Machine-learning estimates for real and hypothetical materials (not simulated directly)

Formula & Space group & Theory & Ionization potential [eV] \\
\hline
Al₂ZnFe₂Co₂S₉ (11̄1) surface & P1̄, no. 2 & ML-r²SCAN+D4 & 5.63 \\